Approximate values from a learned model for real and hypothetical materials (not first-principles results).

1. K2LiY(BO3)2 (P21/c), (10-2) surface, from the bulk band edges: ML-HSE06 hybrid DFT ionization potential 5.78 eV
2. (10-14) rhombohedral WSr₂O₄S surface (R-3), from the bulk band edges: ML-HSE06 hybrid DFT ionization potential 5.76 eV
3. Cu5RaO6 (C2/m), (10-1) surface, from the bulk band edges: ML-HSE06 hybrid DFT ionization potential 5.28 eV
4. La2CoFeO6 (R-3), (0001) surface, from the bulk band edges: ML-r2SCAN+U ionization potential 4.57 eV
5. (110) monoclinic CoSeF surface (P2/m), from the bulk band edges: ML-HSE06 hybrid DFT ionization potential 6.09 eV
6. RaMnO2S (Cmcm), (111) surface, from the bulk band edges: ML-r2SCAN meta-GGA ionization potential 4.79 eV
7. (111) cubic Co₂ZnSe₄ surface (Fd-3m), from the bulk band edges: ML-HSE06 hybrid DFT ionization potential 5.47 eV
8. (100) orthorhombic Sn₂Ni₂VY surface (Pmn2₁), from the bulk band edges: ML-r2SCAN meta-GGA ionization potential 4.08 eV
9. Rb3PSe4 (Pnma), (001) surface, from the bulk band edges: ML-r2SCAN+rVV10 ionization potential 4.16 eV
10. (112) orthorhombic Cu₂Ni₃O₅ surface (Immm), from the bulk band edges: ML-HSE06 hybrid DFT ionization potential 5.84 eV
11. (10-11) trigonal Ag₂BaSe₂ surface (P-3m1), from the bulk band edges: ML-HSE06 hybrid DFT ionization potential 4.75 eV
12. (011) orthorhombic CrFeLa₃S₇ surface (F222), from the bulk band edges: ML-r2SCAN meta-GGA ionization potential 4.77 eV
13. Zn2CoTa2O8 (C2/c), (021) surface, from the bulk band edges: ML-HSE06 hybrid DFT ionization potential 6.85 eV
14. (010) orthorhombic ordered Sn₀.₈₇₅Ge₀.₁₂₅O₂ surface (Immm), from the bulk band edges: ML-HSE06 hybrid DFT ionization potential 9.04 eV
15. Ba7PdIr8F48 (P1), (012) surface, from the bulk band edges: ML-HSE06 hybrid DFT ionization potential 7.92 eV
16. (110) monoclinic lanthanum disilicate surface (C2/m), from the bulk band edges: ML-r2SCAN meta-GGA ionization potential 6.06 eV